# Machine-learning estimates for possibly hypothetical materials (not first-principles results)

ML-r2SCAN+rVV10 predicts that a film of Fm-3m NaCl(110) on Cmc21 BaZnF4(010) (remark: this method failed a lab check) has a W_sep of 0.53 J m⁻².
ML-r2SCAN+rVV10 predicts that a film of Pm-3m ThRh3(111) on Aem2 Bi2TeO5(100) (remark: this method failed a lab check) has a W_sep of 1.67 J m⁻².
ML-r2SCAN+rVV10 predicts that F-43m YPtSb(110) on Pa-3 MgTe2(110) (remark: this method failed a lab check) has a W_sep of 1.46 J m⁻².
ML-r2SCAN+rVV10 predicts that a film of P63/mmc Ru(10-10) on R3m GeTe(11-20) (remark: this method failed a lab check) has a W_sep of 3.05 J m⁻².